A fitted model's guesses for possibly hypothetical materials (not simulated directly).

ML-DFT (r2SCAN) run on CuO₆PaPb₂ (space group I4/m) finished: bulk modulus under hydrostatic loading = 87 GPa
ML-DFT (r2SCAN) run on Cl₃Nd₃O₆U (space group P6₃/m) finished: bulk modulus under hydrostatic loading = 92 GPa